Surrogate-model predictions

Cmcm SrSn(001) on Pm-3m TbHg(100)
functional: ML-estimated r2SCAN+rVV10
W_sep: 1.66 J m-2

Pm-3m LaPb3 (111) on P21/m Pt6Si5 (001)
functional: ML-estimated r2SCAN+rVV10
W_sep: 2.44 J m-2

Cd (0001)/ZrO2 (001) (tetragonal zirconia structure) interface
functional: ML-estimated r2SCAN+rVV10
remark: this method failed a lab check: a work of adhesion's change between two substrates
W_sep: 0.55 J m-2

P63/mcm Zr5Al3C (10-10) on P63/mmc ScAl3C3 (0001)
functional: ML-estimated r2SCAN+rVV10
remark: this method failed a lab check: work of separation
W_sep: 2.08 J m-2

I4/mcm Hf2Si (001) on F-43m ScPtSb (100)
functional: ML-estimated r2SCAN+rVV10
remark: this method failed a lab check: work of separation
W_sep: 2.92 J m-2

Pm-3m ScPt (111) on Pm-3m ThTe (111)
functional: ML-estimated r2SCAN+rVV10
W_sep: 2.83 J m-2

Pm-3m FeNi3 (110) on Fd-3m LiGa (110)
functional: ML-estimated r2SCAN+rVV10
W_sep: 3.24 J m-2

P6/mmm YGa2 (10-11) on I-4 Cu2ZnSnS4 (100)
functional: ML-estimated r2SCAN+rVV10
remark: this method failed a lab check: work of separation
W_sep: 1.58 J m-2

Pnnm Pd2B (010) on F-43m AgI (100)
functional: ML-estimated r2SCAN+rVV10
remark: this method failed a lab check: work of separation
W_sep: 1.21 J m-2

Pm-3m SrHg(111) on P63mc MoN(11-20)
functional: ML-estimated r2SCAN+rVV10
W_sep: 2.24 J m-2

Fm-3m TbTe (100) on P42/mnm CoGa3 (001)
functional: ML-estimated r2SCAN+rVV10
W_sep: 1.62 J m-2

I4/mmm KrF2(112) on P63/mmc MoSe2(0001)
functional: ML-estimated r2SCAN+rVV10
W_sep: 0.26 J m-2

Pnma IrGe (011) on Fm-3m RbF (100)
functional: ML-estimated r2SCAN+rVV10
remark: this method failed a lab check: work of separation
W_sep: 0.51 J m-2

P63/mmc Be (10-11) on Fm-3m Cu (111)
functional: ML-estimated r2SCAN+rVV10
W_sep: 3.81 J m-2

Pnma NiSi (111) on P6/mmm HfB2 (11-20)
functional: ML-estimated r2SCAN+rVV10
W_sep: 4.16 J m-2

Pm-3m SrMg(111) on P-3m1 Ni2In3(10-10)
functional: ML-estimated r2SCAN+rVV10
W_sep: 2.13 J m-2

R-3m PdCoO2 (01-12) on I-42d CuAlSe2 (101)
functional: ML-estimated r2SCAN+rVV10
remark: this method failed a lab check: work of separation
W_sep: 1.44 J m-2

La (111)/VN (001) (rock salt type) interface
functional: ML-estimated r2SCAN+rVV10
remark: this method has passed no lab check, and failed one on pairs that react
W_sep: 2.16 J m-2

Pm-3n Nb3Ge(110) on Fm-3m Ni(100)
functional: ML-estimated r2SCAN+rVV10
W_sep: 4.54 J m-2

Im-3m Cs (110) on P21/m HfTe3 (001)
functional: ML-estimated r2SCAN+rVV10
W_sep: 0.92 J m-2

Pm-3n V3Sb (111) on R-3m Y2C (0001)
functional: ML-estimated r2SCAN+rVV10
W_sep: 2.49 J m-2

P-6m2 WC (10-10) on P63/mmc Na3P (0001)
functional: ML-estimated r2SCAN+rVV10
remark: this method failed a lab check: work of separation
W_sep: 1.02 J m-2

R-3m NaHoS2(10-14) on I-42d CuInSe2(110)
functional: ML-estimated r2SCAN+rVV10
W_sep: 0.56 J m-2

La (001)/Sr-terminated SrHfO3 (101) (orthorhombic perovskite type) interface
functional: ML-estimated r2SCAN+rVV10
remark: this method failed a lab check: a work of adhesion's change between two substrates
W_sep: 1.14 J m-2

I4/m Zr5Te4 (100) on Pnma Ir2Si (001)
functional: ML-estimated r2SCAN+rVV10
W_sep: 1.69 J m-2

Pm-3m VTc (110) on Im-3m Na (100)
functional: ML-estimated r2SCAN+rVV10
W_sep: 1.31 J m-2

Cmcm TaB (111) on I4/mmm TaNi2 (001)
functional: ML-estimated r2SCAN+rVV10
W_sep: 4.8 J m-2

Cmc21 Si2N2O(100) on Cmcm InPO4(010)
functional: ML-estimated r2SCAN+rVV10
W_sep: 2.82 J m-2

P63/mmc PtSn (10-10) on F-43m CdTe (110)
functional: ML-estimated r2SCAN+rVV10
remark: this method failed a lab check: work of separation
W_sep: 0.74 J m-2

P4/mmm Sr2Nb5O9 (001) on Cmcm YGe (010)
functional: ML-estimated r2SCAN+rVV10
W_sep: 2.45 J m-2

Rh(001) on Li-ended LiAlO2(101) (γ-LiAlO2 structure)
functional: ML-estimated r2SCAN+rVV10
remark: this method failed a lab check: a work of adhesion's change between two substrates
W_sep: 0.98 J m-2

Imma Zn2SnO4(001) [spinel (100)] on P-4m2 InGaAs2(100) [zincblende (110)]
functional: ML-estimated r2SCAN+rVV10
W_sep: 1.25 J m-2